Rough figures, taken from calculations and perturbed at random

polar orthorhombic HfO2 (Pca21), scandium atom occupying a hafnium lattice site paired with a strontium atom occupying a hafnium lattice site by approximate HSE → complex binding energy for Sc_Hf^{-1} + Sr_Hf^{-2} → (Sc_Hf–Sr_Hf)^{-3} (energy released on pairing) -0.34 eV
wurtzite ZnO (P63mc), lithium atom occupying a zinc lattice site paired with a sodium atom occupying a zinc lattice site by approximate HSE → double acceptor level (−1/−2) above Ev 1.44 eV
alpha-quartz SiO2 (P3221), aluminum atom occupying a silicon lattice site paired with a magnesium atom occupying a silicon lattice site by approximate HSE (remark: the host may rearrange around Mg_Si(0)) → complex binding energy for Al_Si^{-1} + Mg_Si^{0} → (Al_Si–Mg_Si)^{-1} (energy released on pairing) 0.75 eV
theta-Al2O3 (C2/m), magnesium atom occupying an aluminum lattice site paired with a nitrogen atom occupying an oxygen lattice site by approximate HSE → donor level (+1/0) above Ev 1.26 eV
zinc-blende SiGe (F-43m), phosphorus atom occupying a silicon lattice site paired with a silicon-site vacancy, long-range-ordered alloy by approximate HSE (remark: P_Si–v_Si(+1) can rearrange into a lower defect; P_Si–v_Si can rearrange into a lower defect; P_Si(+1) can rearrange into a lower defect) → complex binding energy for Fermi energy at the valence band edge (energy released on pairing) -0.18 eV
4H-SiC, aluminum atom occupying a silicon lattice site paired with a boron atom occupying a silicon lattice site by approximate HSE → complex binding energy for Al_Si^{-1} + B_Si^{0} → (Al_Si–B_Si)^{-1} (energy released on pairing) 0.37 eV
O2 Ti1 (I41/amd), molybdenum interstitial migration, anatase, net charge +4 by approximate r²SCAN (remark: If the spin changes on the way, to 2 unpaired electrons, the barrier in r2SCAN could be as low as 1.45 eV; If the spin changes on the way, to 2 unpaired electrons, the barrier in HSE06 could be as low as 1.45 eV) → migration barrier in all three dimensions 1.92 eV
zinc-blende GaAs (F-43m), B on Ga's site next to O on As's site by approximate HSE (remark: B_Ga–O_As(-3) has rearranged away from the named sites; the host may rearrange around O_As(-1)) → complex binding energy for Fermi energy at the conduction band edge (energy released on pairing) 0.82 eV